Estimated by a model fitted to DFT

ML-estimated HSE06 gives the 1NN complex of one Be atom in an interstitial position with Ba on the Si sublattice in silicon a binding energy when E_F lies at the valence band's top of 0.68 eV.
ML-HSE06 gives a nearest-neighbor pair of Sb replacing a C atom and B substituting for Si in 4H-SiC a binding energy when E_F lies at mid-gap of 1.88 eV.
surrogate HSE06 predicts that a Ca_Ga substitution paired with O in place of one P atom in zinc-blende GaP (space group F-43m) has a binding energy when E_F lies at the conduction band's bottom of 0.8 eV.
ML-estimated HSE06 gives La on Al's site next to Mg on Al's site in wurtzite AlN an equilibrium binding energy at the valence band's top of 0.43 eV.
ML-estimated HSE06 gives Ta substituting for Mo adjacent to an interstitial Cu atom in molybdenite (MoS2) (space group P63/mmc) an energy gain upon Ta_Mo(-1) + Cu_i(+1) → Ta_Mo–Cu_i(0) of 0.51 eV.
ML-estimated HSE06 predicts that P on Si's site next to Sc on Si's site in SiGe, ordered as zinc blende (the real alloy is random) has a binding energy (positive if they attract) (P_Si(+1) + Sc_Si(-1) → P_Si–Sc_Si(0)) of 0.36 eV.
surrogate HSE06 gives the B_Al-V_Al complex in θ-Al2O3 a defect-pair binding energy for B_Al(0) + v_Al(-3) → B_Al–v_Al(-3) of 0.22 eV.
ML-estimated HSE06 gives an As_O substitution paired with a N atom occupying an O site in β-Ga2O3 (space group C2/m) an association energy for As_O(-1) + N_O(-1) → As_O–N_O(-2) of -0.26 eV.
ML-estimated HSE06 gives a Nb atom occupying a Hf site paired with a Cu atom at an interstitial site in monoclinic HfO2 a binding energy for Nb_Hf(0) + Cu_i(+1) → Nb_Hf–Cu_i(+1) of 0.32 eV.
ML-HSE06 gives the 1NN complex of Sr at a site normally held by W with Li occupying one W site in 2H-WSe2 (space group P63/mmc) a binding energy for E_F pinned at the valence band's top of 2.28 eV.
surrogate HSE06 gives a single I atom replacing O paired with an extra Ni atom between lattice sites at nearest-neighbour distance in wurtzite BeO a binding energy associated with I_O(-1) + Ni_i(-2) → I_O–Ni_i(-3) of 0.6 eV.
ML-predicted HSE06 gives an extra, interstitial Li atom paired with a Ni_i interstitial in monoclinic ZrO2 a binding energy at E_F = mid-gap of -0.08 eV.